HgIrAsO6 in P-31c | ML-DFT-r2SCAN (remark: without LO-TO splitting) | highest zone-center phonon frequency: 682 cm-1
Ni2FeS4 in Fd-3m, neutral S vacancy, S-rich | ML-r²SCAN+U | formation energy: 1.74 eV
a-Al29Ge9.2O61.8 | ML-r²SCAN+rVV10 (remark: a learned potential made the glass) | density: 3.65 g/cm³
junction between Si and Ga0.875In0.125As, strained to Si (001) | ML-HSE06 with spin–orbit coupling (remark: this method failed a lab check) | electron barrier from the first layer into the second: 0.29 eV
Pb(IO3)2 in P21, I migration by the vacancy mechanism, charge: 2, path: the easiest | ML-HSE06 on a learned potential's paths | migration barrier: 1.33 eV
Ru(0001) on Sn-ended Zr2SnC(0001) (211 MAX structure) | ML-r²SCAN+rVV10 (remark: this method failed a lab check) | work of separation: 3.65 J/m²
amorphous Ta58Mg42 oxide | ML-r²SCAN+rVV10 (remark: a learned potential made the glass) | density: 6.68 g/cm³
SrCd4O5 in I4/m | ML-DFT-r2SCAN | static dielectric constant: 22.7